{"compound": "HfSe", "space_group": "P6₃/mmc, no. 194", "method": "ML-DFT (r2SCAN)", "plasma frequency [eV]": 2.89}